Approximate values from a learned model for real and hypothetical materials (not calculations).

| crystal | space group | theory | static dielectric constant κ |
|---|---|---|---|
| orthorhombic Lu2SnS5 | Imm2, No. 44 | ML-r²SCAN | 11 |